{"formula": "NaCoSe2", "sg": "R-3m", "case": "at 300 K", "xc": "ML-r2SCAN+U", "c-axis phonon thermal conductivity kph [W m⁻¹ K⁻¹]": 3.09}
{"formula": "V3GaCuSiO12", "sg": "Pbca", "xc": "ML-r2SCAN+U", "F_vib including zero-point energy at 50 K [meV atom⁻¹]": 80.9}